Ca₂Ni₃PdSb₄ (P4̄m2), Ca_Pd + Pd_Ca antisite pair, charge: 0 by ML-r2SCAN meta-GGA => formation energy of a close antisite pair 1.97 eV
Sc₅Tl₆ (P4/mmm) by ML-r2SCAN meta-GGA => E_form -0.31 eV/atom
amorphous Ni₆₈Ta₂₁Si₁₁ by ML-r2SCAN meta-GGA (remark: a learned potential made the glass) => formation energy E_f -0.25 eV/atom
Gd₂ThO₅(100) slab (Cmcm), from the bulk band edges by ML-r2SCAN meta-GGA => ionization potential 5.07 eV
GaSc₃Te₆ (C2), temperature: 300 by ML-r2SCAN meta-GGA => isotopically pure average lattice thermal conductivity at 300 K (r2SCAN, BTE) 1.29 W/mK
Ca₂LaRhO₆(111) slab (P2₁/c) by ML-r2SCAN meta-GGA => work function φ 4.84 eV
amorphous Al77Si13Nb10 oxynitride with 26% N by ML-r²SCAN+rVV10 (remark: a learned potential made the glass) => formation energy E_f -2.62 eV/atom
Hg₃BeS₄ (I4̄2m), temperature: 300 by ML-r²SCAN+rVV10 => isotopically pure average lattice thermal conductivity at 300 K (r2SCAN, BTE) 0.57 W/mK
amorphous HfO₂-Sc₂O₃-Al₂O₃ (molar ratio 82.4:10:7.6) by ML-r²SCAN+rVV10 (remark: a learned potential made the glass) => density ρ 8.04 g/cm^3
a-ZrO₂ with a crystalline Sc₃Hf metal gate, with 7 O/nm² at the interface by ML-r2SCAN meta-GGA (remark: a learned potential made the glass) => unrelaxed work of adhesion 3.92 J m-2
amorphous S₄₈Mg₃₃Ga₁₉ by ML-r²SCAN+D3 (remark: a learned potential made the glass) => estimated Eg (without band tails) 2.78 eV
LiY₄SNi₂ (P4̄2m) by ML-r2SCAN meta-GGA => G 27.8 GPa
GaAs0.5Sb0.5/In0.0625Al0.625Ga0.3125As0.4375Sb0.5625 on GaAs(001) by ML-HSE06 + SOC (remark: this method failed a lab check) => band offset CBM(In₀.₀₆₂₅Al₀.₆₂₅Ga₀.₃₁₂₅As₀.₄₃₇₅Sb₀.₅₆₂₅) − CBM(GaAs₀.₅Sb₀.₅) -0.02 eV
Sr₀.₅Pb₀.₅Zr₀.₅Hf₀.₅O₃/AgTa₀.₅Nb₀.₅O₃ heterojunction grown on Ba₀.₅Ca₀.₅TiO₃(001) by an ML model of a dielectric-dependent hybrid + SOC (remark: this method failed a lab check) => band offset VBM(Sr₀.₅Pb₀.₅Zr₀.₅Hf₀.₅O₃) − VBM(AgTa₀.₅Nb₀.₅O₃) 0.25 eV
Sr₁₂Ni₆Ge (Im3̄) by ML-r2SCAN meta-GGA => bulk resistivity at room temperature 91 μΩ·cm
CdMnSe₂ (R3m) by ML-r²SCAN and r²SCAN+rVV10 => static εr 9.0
Pb₃Mg₂Se₅ (R3̄m) by ML-r²SCAN+rVV10 => static εr 65.5
amorphous Tb0.7Zr0.3O1N0.43 on GaN by ML-r²SCAN with hybrid band edges (remark: a learned potential made the glass; this method failed a lab check; 4f levels left out) => CBO (Tb₀.₇Zr₀.₃O₁N₀.₄₃ relative to GaN) 0.97 eV
Ga15RuON15 (Cm) by ML-r2SCAN meta-GGA => E_form -0.58 eV/atom
Bi₃AsS₃ (P2₁/m) by ML-r²SCAN and r²SCAN+rVV10 => static εr 130
titanium dioxide(110) slab (P4₂/mnm) by ML-r2SCAN meta-GGA => ionization potential 7.65 eV
HgCdS (Hg content 50%)/HgMgSe (Hg content 43.75%) heterojunction grown on GaSb(110) by ML-HSE06 + SOC (remark: this method failed a lab check) => band offset VBM(Hg₀.₅Cd₀.₅S) − VBM(Hg₀.₄₃₇₅Mg₀.₅₆₂₅Se) 0.04 eV
NdSmAl2O6 (R32) by ML-r²SCAN+rVV10 => conduction-band effective mass 0.91 m0
Nb (110) on a C (0001) (graphite type) substrate by ML-r²SCAN+rVV10 (remark: this method failed a lab check) => work of separation 1.36 J m-2
Bi₂Se₂S (P2/m) by ML-rev-vdW-DF2 => E_form -0.36 eV/atom
chromium tantalate(201̄) slab (C2/m) by ML-r²SCAN+U+rVV10 => ionization potential 6.06 eV
CaY₂ZrO₆(112̄6) slab (R3) by ML-r2SCAN meta-GGA => ionization potential 5.04 eV
ReZr on amorphous HfSiO4 by ML-r2SCAN meta-GGA (remark: a learned potential made the glass) => unrelaxed work of adhesion 2.45 J m-2
BaCa₇O₈(112̄0) slab (P3m1) by ML-r2SCAN meta-GGA => specific surface energy 0.83 J m-2
Ir (111) on a SiC (112̄0) (4H type) substrate by ML-r²SCAN+rVV10 with HSE06 band edges => barrier height ΦBn 1.79 eV
ZrTeS₄ (P2/m) by ML-r²SCAN+rVV10 => estimated E_gap 1.10 eV
TlCaO2Br (P21/m) by ML-HSE06 hybrid DFT => estimated E_gap 3.01 eV